Within an ML model of a dielectric-dependent hybrid with spin–orbit coupling, the BaTi0.75Sn0.25O3–Sr0.5Pb0.5Hf0.5Ti0.5O3 heterointerface, (001) orientation, at the in-plane lattice constant of NaTaO3 (remark: this method failed a lab check) is found to have a hole barrier from the first layer into the second of -1.1 eV.
the AgNbO3–BiSc0.75Al0.25O3 heterointerface, (001) orientation, at the in-plane lattice constant of Ba0.5Pb0.5Zr0.5Ge0.5O3 was studied in an ML model of a dielectric-dependent hybrid with spin–orbit coupling (remark: this method failed a lab check), where its hole barrier from the first layer into the second equals 0.1 eV.
Within an ML model of a dielectric-dependent hybrid with spin–orbit coupling, the β-Ga1.25Al0.75O3–β-Al1.5In0.25Ga0.25O3 heterointerface, (001) orientation, at the in-plane lattice constant of β-Al0.75Ga1.25O3 (remark: this method failed a lab check) is found to have a hole barrier from the first layer into the second of 0.2 eV.
Within an ML model of a dielectric-dependent hybrid with spin–orbit coupling, BaZrO3/Sr0.5Pb0.5Zr0.75Sn0.25O3 on Ca0.5Pb0.5SnO3(001) (remark: this method failed a lab check) is found to have a hole barrier from the first layer into the second of -1.2 eV.
Within an ML model of a dielectric-dependent hybrid with spin–orbit coupling, the β-Al0.75In0.5Ga0.75O3–β-Ga2O3 heterointerface, (−201) orientation, at the in-plane lattice constant of β-Al1.25In0.5Ga0.25O3 (remark: this method failed a lab check) is found to have a hole barrier from the first layer into the second of 0.3 eV.
the β-Al0.25In0.25Ga1.5O3–β-Ga1.5Al0.5O3 heterointerface, (010) orientation, at the in-plane lattice constant of β-Al0.75In0.5Ga0.75O3 was studied in an ML model of a dielectric-dependent hybrid with spin–orbit coupling (remark: this method failed a lab check), where its hole barrier from the first layer into the second equals -0.1 eV.
Within an ML model of a dielectric-dependent hybrid with spin–orbit coupling, β-In0.25Ga1.75O3/β-Al1.25In0.25Ga0.5O3 on β-Ga2O3(−201) (remark: this method failed a lab check) is found to have a hole barrier from the first layer into the second of 0.3 eV.
PbHfO3/BaZr0.75Sn0.25O3 on PbZr0.75Sn0.25O3(001) was studied in an ML model of a dielectric-dependent hybrid with spin–orbit coupling (remark: this method failed a lab check), where its hole barrier from the first layer into the second equals 1.1 eV.
LaInO3/BaZrO3 on La0.5Bi0.5LuO3(001) was studied in an ML model of a dielectric-dependent hybrid with spin–orbit coupling (remark: this method failed a lab check), where its hole barrier from the first layer into the second equals 0.4 eV.
Within an ML model of a dielectric-dependent hybrid with spin–orbit coupling, the KNbO3–LaLu0.75Al0.25O3 heterointerface, (001) orientation, at the in-plane lattice constant of La0.5Bi0.5Al0.25Sc0.75O3 (remark: this method failed a lab check) is found to have a hole barrier from the first layer into the second of -0.4 eV.
the PbTiO3–Y0.5La0.5LuO3 heterointerface, (001) orientation, at the in-plane lattice constant of SrTiO3 was studied in an ML model of a dielectric-dependent hybrid with spin–orbit coupling (remark: this method failed a lab check), where its hole barrier from the first layer into the second equals 0.6 eV.
Within an ML model of a dielectric-dependent hybrid with spin–orbit coupling, the KTaO3–Sr0.5Ca0.5Zr0.5Hf0.5O3 heterointerface, (001) orientation, at the in-plane lattice constant of BaHf0.75Ge0.25O3 (remark: this method failed a lab check) is found to have a hole barrier from the first layer into the second of 0.5 eV.
Within an ML model of a dielectric-dependent hybrid with spin–orbit coupling, the KNbO3–Pb0.5Sr0.5HfO3 heterointerface, (001) orientation, at the in-plane lattice constant of LaScO3 (remark: this method failed a lab check) is found to have a hole barrier from the first layer into the second of -0.7 eV.
Within an ML model of a dielectric-dependent hybrid with spin–orbit coupling, the Bi0.5La0.5ScO3–CaSnO3 heterointerface, (001) orientation, at the in-plane lattice constant of PrScO3 (remark: this method failed a lab check) is found to have a hole barrier from the first layer into the second of 1.5 eV.
Within an ML model of a dielectric-dependent hybrid with spin–orbit coupling, YGaO3/NaSbO3 on SrTiO3(001) (remark: this method failed a lab check) is found to have a hole barrier from the first layer into the second of 0.6 eV.
SrGeO3/KTa0.5Nb0.5O3 on SrTiO3(001) was studied in an ML model of a dielectric-dependent hybrid with spin–orbit coupling (remark: this method failed a lab check), where its hole barrier from the first layer into the second equals 0.3 eV.
the β-Al0.5In0.25Ga1.25O3–β-Ga0.75Al1.25O3 heterointerface, (010) orientation, at the in-plane lattice constant of β-AlIn0.5Ga0.5O3 was studied in an ML model of a dielectric-dependent hybrid with spin–orbit coupling (remark: this method failed a lab check), where its hole barrier from the first layer into the second equals 0.2 eV.
the KTaO3–SrHfO3 heterointerface, (001) orientation, at the in-plane lattice constant of La0.5Y0.5ScO3 was studied in an ML model of a dielectric-dependent hybrid with spin–orbit coupling (remark: this method failed a lab check), where its hole barrier from the first layer into the second equals 0.3 eV.
Within an ML model of a dielectric-dependent hybrid with spin–orbit coupling, the NaTaO3–CaSnO3 heterointerface, (001) orientation, at the in-plane lattice constant of SrTiO3 (remark: this method failed a lab check) is found to have a hole barrier from the first layer into the second of 0.4 eV.
the Sr0.5Ba0.5TiO3–CaSnO3 heterointerface, (001) orientation, at the in-plane lattice constant of PbSnO3 was studied in an ML model of a dielectric-dependent hybrid with spin–orbit coupling (remark: this method failed a lab check), where its hole barrier from the first layer into the second equals 1.1 eV.
Within an ML model of a dielectric-dependent hybrid with spin–orbit coupling, the β-Ga0.5Al1.5O3–β-In0.5Al1.5O3 heterointerface, (−201) orientation, at the in-plane lattice constant of β-Al0.5Ga1.5O3 (remark: this method failed a lab check) is found to have a hole barrier from the first layer into the second of -0.4 eV.
Within an ML model of a dielectric-dependent hybrid with spin–orbit coupling, the BiGaO3–KSb0.75Nb0.25O3 heterointerface, (001) orientation, at the in-plane lattice constant of SrTiO3 (remark: this method failed a lab check) is found to have a hole barrier from the first layer into the second of 1.4 eV.
Within an ML model of a dielectric-dependent hybrid with spin–orbit coupling, the YLuO3–SrTi0.25Zr0.75O3 heterointerface, (001) orientation, at the in-plane lattice constant of PbSnO3 (remark: this method failed a lab check) is found to have a hole barrier from the first layer into the second of 0.7 eV.
the β-Ga1.75Al0.25O3–β-Al0.25In0.5Ga1.25O3 heterointerface, (−201) orientation, at the in-plane lattice constant of β-In0.25Ga1.75O3 was studied in an ML model of a dielectric-dependent hybrid with spin–orbit coupling (remark: this method failed a lab check), where its hole barrier from the first layer into the second equals -0.3 eV.